Approximate values from a learned model for possibly hypothetical materials

| Compound | Theory | Remark | Result |
|---|---|---|---|
| two-layer Nb3GeHf6 slab | ML-r2SCAN+rVV10 | this method failed a lab check | interlayer separation energy 0.400 J m⁻² |
| amorphous La52Si48 oxynitride with 34% N | ML-r2SCAN | a learned potential made the glass | form. energy -2.69 eV atom⁻¹ |